At the ML-r2SCAN+rVV10 with HSE06 band edges level, the Hf2Si(001)/CdF2(111) interface (remark: this method failed a lab check) shows an n-SBH of 0.10 eV. According to ML-r2SCAN+rVV10 with HSE06 band edges, the Mo3Te4(10-11)/Cu2GeS3(010) interface (remark: this method failed a lab check) has an n-SBH of 0.65 eV. According to ML-r2SCAN+rVV10 with HSE06 band edges, the NiAl(110)/Bi2Se3(0001) interface (remark: this method failed a lab check) has an n-SBH of -0.77 eV. According to ML-r2SCAN+rVV10 with HSE06 band edges, the tetragonal YSi2(001)/Ag2O(110) interface (remark: this method failed a lab check) has an n-SBH of 0.09 eV.